Predictions of a model fitted to DFT for materials that may not exist

Calculations on Ga₈Zn₄Ti₃Ta [P2/m, no. 10] with ML-DFT (r2SCAN) yield a CIE L* of 77.
With ML-r2SCAN+rVV10, we obtain for Li(110) on Na2O(111) (antifluorite structure) an interface distance d_int of 2.5 Å.
Calculations on Sc5Ni2Si [I4/mcm] with ML-DFT (r2SCAN) yield an imaginary part of the interband dielectric function at 1.5 eV of 24.
Calculations on LaRu5Al6 [Immm] with ML-DFT (r2SCAN) yield a C44 of 84 GPa.